Machine-learning estimates, not calculations

| compound | space group | system | functional | remark | result |
|---|---|---|---|---|---|
| cubic zinc telluride | - | pair made of substitutional Nb on the Zn site and a K interstitial defect | surrogate HSE | shallow levels aren't counted | double donor level (+2/+1) below Ec 1.29 eV |
| diamond-cubic germanium | Fd3̄m | interstitial Co diffusion, q = 0 | surrogate r²SCAN | - | migration barrier 0.2 eV |
| zinc blende boron nitride | F4̄3m | interstitial Ru diffusion, q = +2 | surrogate HSE | - | migration barrier 3.27 eV |
| wurtzite zinc oxide | - | pair made of substitutional Mg on the Zn site and substitutional P on the O site | estimated HSE | shallow levels aren't counted | donor level (+1/0) above Ev 1.02 eV |